Estimated by a model fitted to DFT

{"formula": "hexagonal CdSe(10-10)/hexagonal MnTe(0001) junction", "xc": "ML-estimated r²SCAN+rVV10", "interfacial work of separation [J/m^2]": 0.69}